Rough figures, taken from calculations and perturbed at random

crystal, space group, system, theory, remark, result
diamond-cubic germanium, -, substitutional Sb impurity paired with a substitutional Al impurity, approximate DFT-HSE06, -, "E_bind (Al_Ge (q = -1) + Sb_Ge (q = +1) → (Al_Ge–Sb_Ge) (q = 0), positive if bound) 0.45 eV"
2H-tungsten disulphide, No. 194, Re atom occupying a W lattice site paired with a Cl atom occupying a S lattice site, approximate DFT-HSE06, the donor level of Re_W is probably too deep, "E_bind (Cl_S (q = +1) + Re_W (q = 0) → (Cl_S–Re_W) (q = +1), positive if bound) 0.68 eV"
bixbyite yttria, -, O self-interstitial paired with a Ge atom occupying an Y lattice site, approximate DFT-HSE06, the host may rearrange around Ge_Y–O_i(+3), "E_bind (Ge_Y (q = +1) + Oᵢ (q = +2) → (Ge_Y–Oᵢ) (q = +3), positive if bound) 0.27 eV"
m-hafnia, -, F atom occupying an O lattice site paired with a C atom occupying an O lattice site, approximate DFT-HSE06, -, "E_bind (n-type limit, EF = Ec, positive if bound) 0.32 eV"
wurtzite GaN, P63mc, Cd on Ga's site next to a vacancy of N, approximate DFT-HSE06, -, "E_bind (Cd_Ga (q = -1) + V_N (q = +1) → (Cd_Ga–V_N) (q = 0), positive if bound) 1.62 eV"
rhombohedral LAO, -, Sr atom occupying a La lattice site paired with a Si atom occupying an Al lattice site, approximate DFT-HSE06, -, "E_bind (p-type limit, EF = Ev, positive if bound) -0.27 eV"
cubic zinc telluride, -, interstitial H paired with a Zn monovacancy, approximate DFT-HSE06, -, "E_bind (V_Zn (q = -1) + Hᵢ (q = +1) → (V_Zn–Hᵢ) (q = 0), positive if bound) 1.52 eV"
α-quartz silicon dioxide, No. 154, interstitial K paired with a Mg atom occupying a Si lattice site, approximate DFT-HSE06, the host may rearrange around Mg_Si(0), "E_bind (neutral defects, positive if bound) 6.89 eV"